Rough figures, taken from calculations and perturbed at random

According to approximate HSE06, one P atom in place of a host Si atom immediately neighbouring interstitial H in β-Si3N4 has a transition level for +2/0 relative to the VBM of 2.31 eV.
At the approximate HSE06 level, a nearest-neighbor pair of a H atom at an interstitial site and a missing Zr atom in monoclinic ZrO2 (remark: the host may rearrange around v_Zr–H_i(0)) shows a (0/-3) level measured from the valence band maximum of 1.64 eV.
According to approximate HSE06, magnesium substituting for aluminum next to a vacant nitrogen site in w-AlN has a location of ε(+2/+1) above the valence band edge of 0.74 eV.
At the approximate HSE06 level, a Zr_Ga substitution beside substitutional Cl on the O sublattice in β-Ga2O3 (remark: the host may rearrange around Cl_O–Zr_Ga(0); at or just beyond a band edge in HSE06) shows a +2/0 charge-state transition energy above the VBM of 4 eV.
At the approximate HSE06 level, P on C's site next to S on C's site in diamond shows a ε(+2/+1) above the valence band maximum of 2.42 eV.
At the approximate HSE06 level, a single Sn atom replacing Hf directly beside the W_Hf substitutional defect in monoclinic HfO2 (P21/c) shows a ε(0/-2) − E_V of 4.29 eV.
At the approximate HSE06 level, a single Al vacancy next to one Ga atom in place of a host Al atom in α-Al2O3 (remark: Ga_Al–v_Al(+3) can rearrange into a lower defect; Ga_Al–v_Al(+2) can rearrange into a lower defect; Ga_Al–v_Al can rearrange into a lower defect) shows a thermodynamic charge transition level (+3/+2) from the valence band of 0.14 eV.
At the approximate HSE06 level, a nearest-neighbor pair of F on the O site and substitutional Ca on the Y sublattice in cubic Y2O3 (remark: a level of Ca_Y–F_O(-1) may be missing) shows a transition level above valence band (0/-1) of 5.49 eV.